Neural-network predictions for materials that may not exist (not calculations).

ML-HSE06 + spin-orbit coupling gives the interface of InₓAl₁₋ₓP (x = 0.75) with InₓAl₁₋ₓAs (x = 0.5625) (substrate: GaP₀.₉₃₇₅Sb₀.₀₆₂₅(001)) (remark: this method failed a lab check) a conduction band offset (In₀.₅₆₂₅Al₀.₄₃₇₅As relative to In₀.₇₅Al₀.₂₅P) of -0.2 eV.

ML-r2SCAN+rVV10 gives amorphous W69B15Hf8Si8 oxide (remark: a learned potential made the glass) an elastic modulus of 40 GPa.

ML-r2SCAN gives Ba10TmCo4Cu15O35 (Pmmm) a rigidity modulus of 62 GPa.

ML-r2SCAN+rVV10 gives the (10-1) surface of Ag2SrGeS4 (Pc) a γ_surf of 0.5 J/m2.

ML-r2SCAN gives the (010) surface of MgBe2(PO4)2 (C2/c) a γ_surf of 0.7 J/m2.

ML-r2SCAN predicts that LiYSe₂ (lithium yttrium selenide) (R-3m) has an ion-clamped dielectric constant of 6.0.

ML-HSE06 predicts that the (110) surface plane of TbTl₃O(PO₄)₂ (C2/m) (from the bulk band edges) (remark: 4f levels left out) has an ionization potential (IP) of 6.5 eV.

ML-HSE06 predicts that a-Si₀.₆₉Mg₀.₁₇Sr₀.₁₄O₁.₀₂₉N₀.₄₄₁ (remark: a learned potential made the glass) has an estimated E_gap (incl. tail states) of 4.4 eV.